ML-r2SCAN+rVV10 with HSE06 band edges gives Tl(0001) in contact with ZnTiO₃(101̄4) a Schottky barrier Φ_n of 0.9 eV.

ML-r2SCAN+rVV10 with HSE06 band edges gives Zn(0001) in contact with BaF₂(111) a Schottky barrier Φ_n of 3.3 eV.

ML-r2SCAN+rVV10 with HSE06 band edges predicts that Al₃Sc(111) in contact with rutile-structured TiO₂(100) has a Schottky barrier Φ_n of 0.3 eV.

ML-r2SCAN+rVV10 with HSE06 band edges gives Na(110) on BN(0001) (layered boron nitride structure) a Schottky barrier Φ_n of 1.5 eV.

ML-r2SCAN+rVV10 with HSE06 band edges predicts that Al(001) in contact with Al₂SiO₅(001) has a Schottky barrier Φ_n of 2.9 eV.

ML-r2SCAN+rVV10 with HSE06 band edges gives Bi(0001) on MgTiO3(10−14) (ilmenite structure) a Schottky barrier Φ_n of 1.2 eV.

ML-r2SCAN+rVV10 with HSE06 band edges predicts that Ga(010) on CdF2(111) (fluorite structure) has a Schottky barrier Φ_n of 0.3 eV.

ML-r2SCAN+rVV10 with HSE06 band edges gives TiAl(101) in contact with CaMoO₄(001) a Schottky barrier Φ_n of 0.5 eV.

ML-r2SCAN+rVV10 with HSE06 band edges gives Cr(110) on Cu2O(111) (cuprite structure) a Schottky barrier Φ_n of 0.8 eV.

ML-r2SCAN+rVV10 with HSE06 band edges predicts that Au(001) in contact with AlN(112̄0) has a Schottky barrier Φ_n of 3.3 eV.

ML-r2SCAN+rVV10 with HSE06 band edges predicts that Ce(001) in contact with baddeleyite-structured ZrO₂(001) has a Schottky barrier Φ_n of 0.8 eV.

ML-r2SCAN+rVV10 with HSE06 band edges gives Cu(111) in contact with β-gallia-structured Ga₂O₃(010) a Schottky barrier Φ_n of 1.3 eV.

ML-r2SCAN+rVV10 with HSE06 band edges gives Sn(100) in contact with SrSnO₃(001) a Schottky barrier Φ_n of 0.2 eV.

ML-r2SCAN+rVV10 with HSE06 band edges predicts that CoAl(110) in contact with Hf-terminated SrHfO₃(010) has a Schottky barrier Φ_n of 2.5 eV.

ML-r2SCAN+rVV10 with HSE06 band edges predicts that Hf(0001) in contact with CeO₂(111) has a Schottky barrier Φ_n of 0.6 eV.

ML-r2SCAN+rVV10 with HSE06 band edges predicts that Bi(0001) on BaF2(111) (fluorite structure) has a Schottky barrier Φ_n of 3.9 eV.

ML-r2SCAN+rVV10 with HSE06 band edges gives In(101) in contact with BaO(110) a Schottky barrier Φ_n of 0.4 eV.

ML-r2SCAN+rVV10 with HSE06 band edges gives In(101) on PbF2(111) (fluorite structure) a Schottky barrier Φ_n of 1.8 eV.

ML-r2SCAN+rVV10 with HSE06 band edges predicts that Pd(111) in contact with Hf-terminated SrHfO₃(010) has a Schottky barrier Φ_n of 3.2 eV.

ML-r2SCAN+rVV10 with HSE06 band edges predicts that Pd(001) in contact with BiOCl(001) has a Schottky barrier Φ_n of 0.1 eV.

ML-r2SCAN+rVV10 with HSE06 band edges gives Pt3Sn(111) on ZrO2(111) (baddeleyite structure) a Schottky barrier Φ_n of 1.8 eV.

ML-r2SCAN+rVV10 with HSE06 band edges predicts that Sb(0001) in contact with BaF₂(110) has a Schottky barrier Φ_n of 4.9 eV.

ML-r2SCAN+rVV10 with HSE06 band edges gives Os(0001) on TiO2(101) (anatase structure) a Schottky barrier Φ_n of 0.3 eV.

ML-r2SCAN+rVV10 with HSE06 band edges gives CuPd(110) in contact with KBr(110) a Schottky barrier Φ_n of 2.4 eV.